{"compound": "Tm2SiS5 (11-1)", "space_group": "C2/c", "method": "an ML model of the study of adsorption in HSE06+D4 (starting from r2SCAN's structures)", "E_ads of H2O (HSE06+D4) [eV]": -1.17}
{"compound": "Al0.3125Ga0.6875As0.875P0.125/GaP on GaAs(001)", "method": "ML-HSE06+SOC", "remark": "this method failed a lab check", "barrier height for electrons going from the first layer to the second layer [eV]": -0.28}
{"compound": "Cr2MnAs2", "space_group": "P-3m1", "method": "ML-r2SCAN+rVV10", "plasma frequency ωp [eV]": 2.50}
{"compound": "Hf2OsCo", "space_group": "Fm-3m", "system": "(331) surface", "method": "ML-r2SCAN+rVV10", "surface energy per unit area [J m⁻²]": 2.81}
{"compound": "MoO3", "space_group": "Pnma", "system": "Re atom occupying a Mo lattice site", "method": "ML-HSE06", "remark": "further charges may be stable", "transition level ε(0/+) measured from the VBM [eV]": 2.23}
{"compound": "Sn11.9Ga9.6Ba9.9Si6.9O61.8 glass", "method": "ML-r2SCAN+rVV10", "remark": "a learned potential made the glass", "energy of formation from the elements [eV atom⁻¹]": -2.39}
{"compound": "amorphous Al2O3 with a largely disordered Pt3Sr overlayer", "method": "ML-r²SCAN", "remark": "a learned potential made the glass; this method failed a lab check", "effective work function [eV]": 4.06}
{"compound": "CdTe", "space_group": "F-43m", "system": "interstitial Br", "method": "an ML model of the study of a defect (r2SCAN, against HSE06's band edges)", "remark": "further charges may be stable", "defect formation energy E_f (EF at midgap, most favorable chemical potentials) [eV]": 1.89}
{"compound": "KLiMoO4", "space_group": "Pm", "system": "Ni on Li's site", "method": "ML-r2SCAN with HSE06 band edges", "remark": "further charges may be stable", "transition level ε(0/+) measured from the VBM [eV]": 4.03}
{"compound": "Zr3Nb3V6Ru5 (110)", "space_group": "Immm", "method": "ML-r²SCAN", "workfunction [eV]": 3.92}
{"compound": "B2 PrHg(110) on cubic SrZrO3(100)", "method": "ML-r2SCAN+rVV10", "remark": "this method failed a lab check", "ideal work of separation (W_sep) [J m⁻²]": 1.57}
{"compound": "Al4Ga2Ni3Rh3", "space_group": "P-1", "system": "(2-10) surface", "method": "ML-RPBE", "COOH adsorption energy (RPBE) [eV]": -0.76}